{"compound": "calcium fluoride (111)/BaB2Se6(001) heterojunction", "method": "ML-r2SCAN+rVV10 with HSE06 band edges", "valence band discontinuity ΔEv (positive if higher in CaF2) [eV]": -4.02}
{"compound": "lead selenide (111)/aluminum niobate (001) heterojunction", "method": "ML-r2SCAN+rVV10 with HSE06 band edges", "valence band discontinuity ΔEv (positive if higher in PbSe) [eV]": 4.34}
{"compound": "cubic gallium nitride (110)/barium stannate (110) heterojunction", "method": "ML-r2SCAN+rVV10 with HSE06 band edges", "valence band discontinuity ΔEv (positive if higher in GaN) [eV]": 1.66}
{"compound": "I41/a HfGeO4(001) on R3c BaB2O4(11-20)", "method": "ML-r2SCAN+rVV10 with HSE06 band edges", "valence band discontinuity ΔEv (positive if higher in HfGeO4) [eV]": -0.57}
{"compound": "bismuth scandate (010)/cadmium cyanamide (01-12) heterojunction, coincidence cell 2", "method": "ML-r2SCAN+rVV10 with HSE06 band edges", "valence band discontinuity ΔEv (positive if higher in BiScO3) [eV]": -1.04}
{"compound": "hexagonal boron nitride (0001)/RbLaS2(10-14) heterojunction", "method": "ML-r2SCAN+rVV10 with HSE06 band edges", "valence band discontinuity ΔEv (positive if higher in BN) [eV]": -1.55}
{"compound": "potassium tantalate (100)/indium arsenide (100) heterojunction", "method": "ML-r2SCAN+rVV10 with HSE06 band edges", "valence band discontinuity ΔEv (positive if higher in KTaO3) [eV]": -3.20}
{"compound": "P63/mmc WSe2(0001) on P21/c Bi2O3(010), fit 2", "method": "ML-r2SCAN+rVV10 with HSE06 band edges", "valence band discontinuity ΔEv (positive if higher in WSe2) [eV]": 0.70}
{"compound": "P4/nmm BiOBr(001) on Fm-3m Xe(110), fit 3", "method": "ML-r2SCAN+rVV10 with HSE06 band edges", "valence band discontinuity ΔEv (positive if higher in BiOBr) [eV]": 0.15}
{"compound": "RbNdSe2(0001)/copper indium sulfide (110) heterojunction", "method": "ML-r2SCAN+rVV10 with HSE06 band edges", "remark": "4f levels left out", "valence band discontinuity ΔEv (positive if higher in RbNdSe2) [eV]": 1.16}
{"compound": "strontium bismuth tantalate (100)/monoclinic gallium oxide (100) heterojunction", "method": "ML-r2SCAN+rVV10 with HSE06 band edges", "valence band discontinuity ΔEv (positive if higher in SrBi2Ta2O9) [eV]": 0.27}
{"compound": "cesium dichloroiodide (0001)/MgO2H2(0001) heterojunction", "method": "ML-r2SCAN+rVV10 with HSE06 band edges", "valence band discontinuity ΔEv (positive if higher in CsICl2) [eV]": -0.25}
{"compound": "P42/mnm MnF2(100) on P4/nmm Ba2OTe(001)", "method": "ML-r2SCAN+rVV10 with HSE06 band edges", "valence band discontinuity ΔEv (positive if higher in MnF2) [eV]": -1.87}
{"compound": "CaCd2As2(0001)/antimony telluride (0001) heterojunction", "method": "ML-r2SCAN+rVV10 with HSE06 band edges", "valence band discontinuity ΔEv (positive if higher in CaCd2As2) [eV]": 0.54}
{"compound": "K2Pt(110)/indium phosphate (011) heterojunction, coincidence cell 2", "method": "ML-r2SCAN+rVV10 with HSE06 band edges", "valence band discontinuity ΔEv (positive if higher in K2Pt) [eV]": 2.56}
{"compound": "lead fluoride (111)/MgAs4(100) heterojunction", "method": "ML-r2SCAN+rVV10 with HSE06 band edges", "valence band discontinuity ΔEv (positive if higher in PbF2) [eV]": -3.09}
{"compound": "zinc gallium selenide (100)/yttrium disilicate (110) heterojunction, coincidence cell 2", "method": "ML-r2SCAN+rVV10 with HSE06 band edges", "valence band discontinuity ΔEv (positive if higher in ZnGa2Se4) [eV]": 0.94}
{"compound": "potassium triselenide (110)/strontium titanate (100) heterojunction", "method": "ML-r2SCAN+rVV10 with HSE06 band edges", "valence band discontinuity ΔEv (positive if higher in K2Se3) [eV]": 1.81}
{"compound": "silver thiophosphate (010)/RbTbSe2(11-20) heterojunction, coincidence cell 4", "method": "ML-r2SCAN+rVV10 with HSE06 band edges", "remark": "4f levels left out", "valence band discontinuity ΔEv (positive if higher in Ag3PS4) [eV]": -0.22}
{"compound": "P41212 SiO2(101) on F-43m BeTe(110)", "method": "ML-r2SCAN+rVV10 with HSE06 band edges", "valence band discontinuity ΔEv (positive if higher in SiO2) [eV]": -3.77}
{"compound": "strontium stannate (001)/argon(100) heterojunction", "method": "ML-r2SCAN+rVV10 with HSE06 band edges", "valence band discontinuity ΔEv (positive if higher in SrSnO3) [eV]": 3.75}
{"compound": "lithium orthoniobate (110)/germanium nitride (10-10) heterojunction", "method": "ML-r2SCAN+rVV10 with HSE06 band edges", "valence band discontinuity ΔEv (positive if higher in Li3NbO4) [eV]": -2.01}
{"compound": "tantalum oxynitride (11-1)/digallium pentatelluride (100) heterojunction, coincidence cell 2", "method": "ML-r2SCAN+rVV10 with HSE06 band edges", "valence band discontinuity ΔEv (positive if higher in TaON) [eV]": -1.27}
{"compound": "cadmium oxide (100)/barium stannate (100) heterojunction, coincidence cell 3", "method": "ML-r2SCAN+rVV10 with HSE06 band edges", "valence band discontinuity ΔEv (positive if higher in CdO) [eV]": 0.48}